Approximate values from a learned model for real and hypothetical materials:

Crystal; Space group; Functional; K0 [GPa]
Ag2NiRhO4; #10; ML-r2SCAN+U; 150
Sr5Zn6Si2C; Fmmm; ML-r2SCAN+rVV10; 47.2
Y2PdSn2; #12; ML-r2SCAN meta-GGA; 83
Ba7Ca5PrTi2Ag20; #164; ML-r2SCAN meta-GGA; 36.4